We used a machine-learned model to estimate what the named method would give for every value below; these are not calculations or measurements. Some random noise has been added.

ML-predicted r2SCAN predicts the work of separation (relaxed separated slabs minus the joined interface, per unit area, with the impurity on its preferred side) for W(110) bonded to LaScO3(100) (orthorhombic perovskite structure) with a sheet density of 1.4e15 H atoms per cm² in between (remark: not checked against measurements) to be about 0.5 J/m².
Entry for the Ag(111)/FeB-type HfSi(111) stack with a sheet density of 6.2e14 C atoms per cm² between the layers (remark: not checked against measurements): ML-predicted r2SCAN work of separation = 1.3 J/m².
The relaxed work of separation (impurity left on the energetically preferred surface) for the Au(001)-on-rhenium diboride-type ReB2(10-10) interface carrying N at an areal density of 7.7 nm^-2 (remark: this method has passed no lab check, and failed one on pairs that react), according to ML-predicted r2SCAN+rVV10, is about 1.6 J/m2.
Property: relaxed adhesion energy (work per area to split the interface, minimized over which surface keeps the impurity); system: Al(111) in contact with calcium hexaboride-type LaB6(111) across an interface containing S impurities at 6.7e14 cm⁻² (remark: this method has passed no lab check, and failed one on pairs that react); ML-predicted r2SCAN+rVV10 value: 0.56 J/m2.
The ML-predicted HSE06 result for the binding energy of the Sc_Ge substitutional defect and an extra Zn atom between lattice sites in adjacent positions in the SiGe, ordered as zinc blende (the real alloy is random) lattice (remark: all defects neutral) is about 3.16 eV.
For the Au interstitial at the interface that Ge(110) forms with ZrZn (remark: an idealized interface), the best-site segregation energy (interface minus semiconductor interior) expected from ML-predicted r2SCAN is about -2.5 eV.
For the first-neighbour pair formed by an interstitial Mn atom and the F interstitial in ZnO, the neutral-pair binding energy (positive when the pair is more stable than its separate neutral parts) expected from ML-predicted HSE06 is about 3.5 eV.
ML-predicted HSE06 pair binding energy (neutral charge states, negative if unbound) for a defect pair in SiGe, ordered as zinc blende (the real alloy is random) with interstitial Na next to the Mn interstitial: 0.9 eV.
Going by ML-predicted HSE06, the binding energy (drop in energy from two distant neutral defects to one neutral pair) for the 1NN complex of the Nb interstitial with Mn substituting for Sc in Sc2O3 should be 4.1 eV.
For the nearest-neighbour pair of N at an interstitial site and one La atom in place of a host Ge atom in SiGe, ordered as zinc blende (the real alloy is random), ML-predicted HSE06 gives the pair binding strength (energy by which the neutral pair lies below its separate neutral constituents) as about 2.3 eV.
We consider an overlayer of TiN(001) on C-ended W2C(110) (ζ-Fe2N structure) with 1.4e15 H atoms per square centimetre at the buried interface (remark: not checked against measurements), for which the ML-predicted r2SCAN relaxed separation energy per unit area is about 0.33 J/m².
If you need the dopant segregation energy (best interface site relative to the semiconductor interior, negative if the interface is preferred) for F at an interstitial site placed at the amorphous HfO2-on-Si(001) interface (remark: an idealized interface; a learned potential made the glass), ML-predicted r2SCAN gives about -2.28 eV.
